Machine-learned estimates follow: all values approximate what the named method would give, and none is a calculation or measurement. Some random noise has been added.

With the ML-predicted r²SCAN functional, the film-substrate work of separation (including relaxation, with the impurity remaining on the surface where it is more stable) for the interface between Pb(001) and B-ended NbB<sub>2</sub>(0001) containing B at a coverage of 0.38 ML (remark: not checked against measurements) works out to about 0.54 J/m².
Question: For the interface between Cu(111) and β-gallia-structured Ga<sub>2</sub>O<sub>3</sub>(100) containing an amount of O equivalent to 0.40 ML (remark: this method failed a lab check: a work of adhesion's change between two substrates), what is the work of separation (relaxed separated slabs minus the joined interface, per unit area, with the impurity on its preferred side) in ML-predicted r²SCAN+rVV10? Answer: about 1.1 J/m².
Entry for Sc(0001) on MgAl<sub>2</sub>O<sub>4</sub>(001) with 7.7 atoms/nm² of N trapped beneath the film (remark: not checked against measurements): ML-predicted r²SCAN separation energy per unit area (after relaxation, impurity kept on the side that minimizes the energy) = about 1.3 J/m².
For the work of separation (relaxed separated slabs minus the joined interface, per unit area, with the impurity on its preferred side) of a layer of Ni(111) on a substrate of AlN(10-10) with an amount of P equivalent to 1/2 ML sandwiched between them (remark: this method failed its lab check), ML-predicted r²SCAN+rVV10 yields 1.4 J/m².
The ML-predicted r²SCAN+rVV10 relaxed work of separation (cost per unit area of detaching the film, with the impurity on the more favourable face) for B-ended NbB<sub>2</sub>(0001) coated with Rh(001), with 7.7 atoms of B per square nanometre at the boundary (remark: this method has passed no lab check, and failed one on pairs that react) is 2.9 J/m².
ML-predicted r²SCAN predicts the relaxed work of adhesion for a film of AgMg(110) on MoB(112) with 3.2 atoms/nm² of N at the interface (remark: not checked against measurements) to be about 1.87 J/m².
ML-predicted r²SCAN+rVV10 separation energy per unit area (after relaxation, impurity kept on the side that minimizes the energy) for the Ni(111)/BaF<sub>2</sub>(111) junction incorporating F impurities at 4.6e14 cm⁻² (remark: this method failed a lab check: a work of adhesion's change between two substrates): 0.72 J/m².
ML-predicted r²SCAN+rVV10 puts the relaxed interfacial work of separation for Nb(110) bonded to Nb<sub>2</sub>O<sub>5</sub>(111) with Cr at a dose of 7.9e14 cm^-2 in between (remark: this method failed a lab check: a work of adhesion's change between two substrates) at about 2.5 J/m².
For the interface between Sn(100) and Hf-ended SrHfO<sub>3</sub>(101) containing 1.12 ML of H (remark: not checked against measurements), ML-predicted r²SCAN gives the impurity-modified work of separation as 0.02 J/m².
For an interface holding H at 3/4 monolayer coverage between W(110) and Ta-ended tungsten carbide-structured TaN(0001) (remark: not checked against measurements), we find the ML-predicted r²SCAN work of separation (relaxed, with the impurity staying on whichever surface gives the lower energy) to be 4.3 J/m².
Result for the Hf(0001)-on-Mo-ended Mo<sub>3</sub>Si(110) interface carrying 3.0 O atoms per square nanometre (remark: this method has passed no lab check, and failed one on pairs that react), ML-predicted r²SCAN+rVV10 level, work of separation after relaxation: about 3.7 J/m².
The entry for Pd<sub>2</sub>Si(10-11) covered first with O at 1/4 monolayer coverage and then with Ag(111) (remark: not checked against measurements) records the ML-predicted r²SCAN film-substrate work of separation (including relaxation, with the impurity remaining on the surface where it is more stable) as 1.2 J/m².
Next is a layer of Bi(0001) on a substrate of W-ended W<sub>2</sub>B(001) with 13.8 S atoms per square nanometre sandwiched between them (remark: this method has passed no lab check, and failed one on pairs that react), where ML-predicted r²SCAN+rVV10 puts the impurity-modified work of separation at 0.8 J/m².
Note on the Au(001)-on-Ta<sub>2</sub>B(101) interface carrying S at a coverage of 0.44 ML (remark: not checked against measurements): work of separation (relaxed separated slabs minus the joined interface, per unit area, with the impurity on its preferred side) with ML-predicted r²SCAN is 0.7 J/m².
Checked the ML-predicted r²SCAN+rVV10 relaxed separation energy per unit area for the interface between Pt<sub>3</sub>Sn(111) and O-ended PdCoO<sub>2</sub>(0001) containing 0.67 ML of Al (remark: this method has passed no lab check, and failed one on pairs that react) and got about 4.8 J/m².
In ML-predicted r²SCAN+rVV10, the relaxed separation work associated with Pd(111) on MoC(10-10) with 12.2 atoms of Al per square nanometre where the two meet (remark: this method has passed no lab check, and failed one on pairs that react) is about 5.06 J/m².
According to ML-predicted r²SCAN+rVV10, the relaxed separation work (lower of the values for leaving the impurity on the film or on the substrate) for Sc(0001) bonded to Ta-ended Ta<sub>2</sub>B(001) with an amount of C equivalent to 1.40 ML in between (remark: this method has passed no lab check, and failed one on pairs that react) equals 3.48 J/m².
